Rough figures, taken from calculations and perturbed at random

Formula; Space group; Case; Method; Remark; Result
monoclinic ZrO2; P21/c; Hf on Zr's site next to Hf on Zr's site; approximate hybrid DFT (HSE06); -; binding energy Eb for EF = Ev + Eg/2 (positive means attraction) -0.17 eV
diamond cubic Si; No. 227; substitutional carbon atom paired with a substitutional germanium atom; approximate hybrid DFT (HSE06); -; binding energy Eb for C_Si^{0} + Ge_Si^{0} -> (C_Si-Ge_Si)^{0} (positive means attraction) -0.14 eV
4H-SiC; -; sulfur-for-carbon substitution paired with a vacancy on the silicon sublattice; approximate hybrid DFT (HSE06); "S_C–v_Si can rearrange into a lower defect; v_Si(-4) may not be converged; v_Si can rearrange into a lower defect"; binding energy Eb for n-type limit, EF = Ec (positive means attraction) 5.06 eV